Surrogate-model predictions

ML-predicted HSE06 predicts that Ge_Al-Li_Al in rhombohedral perovskite LaAlO₃ has an association energy (Fermi energy at mid-gap, energy released on pairing) of 0.38 eV.

ML-estimated HSE06 predicts that Lu_Hf-Si_Hf in HfO₂ (hafnium oxide) (space group Pca2₁) (remark: shallow levels aren't counted) has a transition level ε(2+/+) measured from the VBM of 0.42 eV.

surrogate HSE06 predicts that Te_As-Naᵢ in ZB GaAs has an association energy (neutral pair from neutral constituents, energy released on pairing) of -0.14 eV.

ML-HSE06 gives Ge on Al's site next to a vacancy of As in zinc-blende AlAs (space group F-43m) (remark: shallow levels aren't counted) a transition level ε(2+/0) measured from the VBM of 0.91 eV.

ML-predicted HSE06 gives N_C-Liᵢ in 4H-SiC an association energy ((N_C–Liᵢ)•• from N_C• + Liᵢ•, energy released on pairing) of -0.47 eV.

ML-HSE06 predicts that interstitial H next to interstitial N in rutile TiO2 (space group P42/mnm) (remark: shallow levels aren't counted) has a transition level ε(5+/4+) measured from the VBM of 0.34 eV.

ML-estimated HSE06 gives C_O-Y_In in cubic In₂O₃ an association energy (Fermi energy at the conduction band edge, energy released on pairing) of -0.16 eV.

ML-HSE06 predicts that a defect pair of substitutional vanadium and interstitial Cu in C (space group Fd3̄m) has an association energy (Fermi energy at the conduction band edge, energy released on pairing) of 1.09 eV.

estimated HSE06 gives Mg_B-Mnᵢ in BN (space group F4̄3m) an association energy (neutral pair from neutral constituents, energy released on pairing) of 5.06 eV.

ML-estimated HSE06 gives V_Ge-Coᵢ in diamond-cubic Ge an association energy ((V_Ge–Coᵢ)′′′ from V_Ge′′′′ + Coᵢ•, energy released on pairing) of 1.73 eV.

ML-predicted HSE06 predicts that Re_Si-Zr_Si in low quartz (SiO₂) has an association energy ((Re_Si–Zr_Si)′ from Re_Si′ + Zr_Si×, energy released on pairing) of 0.73 eV.

ML-HSE06 predicts that B_Mo-Cl_S in molybdenite (MoS₂) (space group P6₃/mmc) has an association energy ((B_Mo–Cl_S)× from B_Mo′ + Cl_S•, energy released on pairing) of 1.12 eV.

ML-HSE06 predicts that Sc on Al's site next to Zr on Al's site in wurtzite AlN (space group P63mc) (remark: shallow levels aren't counted) has an acceptor ionization energy (0/-) of 5.01 eV.

ML-HSE06 gives O_Se-Y_Zn in cubic ZnSe an association energy (neutral pair from neutral constituents, energy released on pairing) of 0.44 eV.

ML-HSE06 gives Be_Ge-P_Ge in tetragonal GeO₂ (remark: shallow levels aren't counted) an acceptor ionization energy (0/-) of 1.03 eV.

ML-estimated HSE06 gives Re_La-Sr_La in A-type La₂O₃ an association energy ((Re_La–Sr_La)• from Re_La•• + Sr_La′, energy released on pairing) of 0.41 eV.

ML-predicted HSE06 predicts that interstitial Zr diffusion in ZnO (zinc oxide) (space group P6₃mc) (wurtzite, 2+ charge state) has a migration barrier of 1.08 eV.

ML-predicted HSE06 predicts that Al_Si-Ti_Si in diamond cubic Si has an association energy (neutral pair from neutral constituents, energy released on pairing) of 0.37 eV.

ML-predicted HSE06 predicts that Cl_O-La_Al in theta-Al₂O₃ has an association energy (Fermi energy at the valence band edge, energy released on pairing) of 0.01 eV.

ML-estimated HSE06 gives W_Zr-Cuᵢ in monoclinic ZrO₂ (remark: shallow levels aren't counted) a transition level ε(3+/2+) measured from the VBM of 2.77 eV.

estimated HSE06 gives Se_O-V_O in cubic CeO₂ (remark: shallow levels aren't counted) a transition level ε(6+/4+) measured from the VBM of 0.62 eV.

ML-r2SCAN predicts that interstitial Nb diffusion in HfSiO₄ (space group I4₁/amd) (zircon-type, 2+ charge state) has a migration barrier of 1.09 eV.

ML-estimated HSE06 gives Mn_Zn-Ta_Zn in InGaZnO₄ (indium gallium zinc oxide) (space group P2/m) (an ordered alloy) an association energy (neutral pair from neutral constituents, energy released on pairing) of 0.22 eV.

surrogate HSE06 gives P_O-V_O in wurtzite BeO (space group P6₃mc) (remark: shallow levels aren't counted) a transition level ε(3+/2+) measured from the VBM of 1.46 eV.

ML-estimated r2SCAN gives interstitial Sn diffusion in ZnTe (zinc telluride) (space group F4̄3m) (zinc-blende, 2+ charge state) a migration barrier of 1.03 eV.

surrogate HSE06 predicts that As_P-Ti_In in zinc-blende InP (space group F4̄3m) (remark: shallow levels aren't counted) has a transition level ε(+/0) measured from the VBM of 0.98 eV.

surrogate HSE06 gives V_Ga-Naᵢ in zinc-blende GaSb an association energy (neutral pair from neutral constituents, energy released on pairing) of 1.27 eV.

surrogate HSE06 predicts that Cu_Ga-N_O in monoclinic Ga₂O₃ (remark: shallow levels aren't counted) has a transition level ε(-/2-) measured from the VBM of 3.03 eV.

ML-HSE06 predicts that Ca_Si-Sb_Si in beta-Si₃N₄ has an association energy (Fermi energy at mid-gap, energy released on pairing) of 1.22 eV.

surrogate HSE06 predicts that P_Ga-Si_Ga in hexagonal GaN has an association energy (neutral pair from neutral constituents, energy released on pairing) of 0.33 eV.

surrogate HSE06 gives In incorporated on the Sr sublattice adjacent to K incorporated on the Ti sublattice in tetragonal TiSrO₃ (space group I4/mcm) an association energy ((In_Sr–K_Ti)•• from In_Sr• + K_Ti•, energy released on pairing) of 0.51 eV.

ML-predicted r2SCAN predicts that diffusion of the Zn_Pt-V_Pt complex in Pt (space group Fm3̄m) (fcc) has a migration barrier of 1.25 eV.